To the reader: each result here is what a machine-learned model estimates the named functional would give, not a calculation or measurement. Some random noise has been added.

With the surrogate r2SCAN functional, the segregation energy (final minus initial energy as the dopant leaves the semiconductor interior for the best interface site) for the Ti interstitial at the junction of Gd3Si5 and SiGe(110) (remark: an idealized interface) works out to about -2.3 eV.
For a system consisting of a substitutional niobium impurity at the scandium site complexed with interstitial molybdenum in cubic Sc₂O₃ (Ia3̄), the surrogate HSE06 binding energy (neutral defects, energy cost of separating the pair) is 0.8 eV.
The surrogate HSE06 prediction for the complex binding energy (neutral defects, positive if bound) of the Ru interstitial paired with Al incorporated on the Si sublattice in zinc blende SiGe (F4̄3m, an ordered alloy) is 1.73 eV.
The predicted overall cluster binding energy (all species neutral, positive when more stable than the fully separated parts) for a vacancy whose nearest neighbours include two As and two Si in diamond-cubic Ge (Fd-3m), using surrogate HSE06, is 2.7 eV.
The surrogate HSE06 value of the pairing energy (neutral pair from neutral constituents, isolated defects minus complex) for Br on Te's site next to interstitial N in zinc-blende CdTe (F-43m) is about 1.1 eV.
With surrogate HSE06, the binding energy of the complex (neutral defects, positive means attraction) for a complex of a Mn interstitial defect and a vanadium atom occupying a Si lattice site in zincblende SiGe (F-43m, No. 216, compositionally ordered alloy) is 1.55 eV.
With exchange and correlation described by surrogate HSE06, the E_b (neutral pair from neutral constituents, positive = bound) for a Ta–Mg defect pair (Ta_Ge–Mg_Ge) in zinc blende Si0.5Ge0.5 (alloy in an ordered configuration) is 1.86 eV.
The predicted association energy (neutral defects, positive if bound) for interstitial B next to interstitial S in diamond cubic Si (Fd-3m), using surrogate HSE06, is 2.19 eV.
Modelling Bi on O's site next to Mo on Hf's site in HfO2 (Pca21) with surrogate HSE06, one finds that the binding energy (neutral pair from neutral constituents, positive means attraction) is about 2.1 eV.
The surrogate r2SCAN number for the dopant segregation energy (best interface site relative to the semiconductor interior, negative if the interface is preferred) of a single vanadium interstitial at the boundary between Si(111) and a film of HfGe (remark: an idealized interface) is -3.04 eV.
The surrogate HSE06 value of the binding energy of the complex (positive if bound) for neutral defects for a B–Bi defect pair (B(Ge)–Bi(Ge)) in α-Ge is about 1.2 eV.
Applied to the Zn interstitial at the boundary between Ge(111) and a film of Ni3Ge (remark: an idealized interface), surrogate r2SCAN gives the interfacial segregation energy (energy at the preferred interface site, taking the semiconductor interior as zero) as about -1.8 eV.
In the case of Tl(0001) deposited over F at a coverage of 1/2 ML on rhombohedral MoB2-type MoB2(01-12) (remark: not checked against measurements), the relaxed work of adhesion from surrogate r2SCAN is 0.8 J/m².
With the surrogate r2SCAN functional, the segregation energy (energy change on moving the dopant from inside the semiconductor to its most stable interface site) for an interface between Lu3Si5 (AlB2 type with ordered vacancies) and Ge(111) containing the Ag interstitial (remark: an idealized interface) works out to -2.9 eV.
Here the work of separation (relaxed separated slabs minus the joined interface, per unit area, with the impurity on its preferred side) for Sb(0001)/FeB-type TiSi(210) with F at 1 monolayer coverage between film and substrate (remark: this method has passed no lab check, and failed one on pairs that react) is given by surrogate r²SCAN+rVV10 as 0.48 J/m².
Note on a Ta_Si-H_Ge pair in zinc-blende Si0.5Ge0.5 (F-43m, #216, modeled as an ordered alloy): binding energy (positive if they attract) (between neutral defects) with surrogate HSE06 is 3.3 eV.
The table lists the surrogate r2SCAN relaxed film-substrate work of separation for Ag(001) in contact with bixbyite-type Sc2O3(110) across an interface containing 5.9 atoms of F per square nanometre (remark: not checked against measurements) as about 1.0 J/m².
